Estimates from a network trained on simulations (not calculations):

ML-r2SCAN+rVV10 shifted to the HSE06 gap gives Cd(NH2)I in Pmma an efficiency of an ideal solar cell 0.5 μm thick by direct absorption of 0 %.